# ML estimates for real and hypothetical materials (not calculations)

formula	functional	remark	result
film of TiIr3(100) on MgAu(110)	ML-r2SCAN+rVV10	this method failed a lab check	work of interfacial separation 3.4 J m⁻²
R-3c LaAlO3(11-20) on R-3 ScCl3(0001)	ML-r2SCAN+rVV10 with HSE06 band edges	-	valence band offset of LaAlO3 with respect to ScCl3 1.5 eV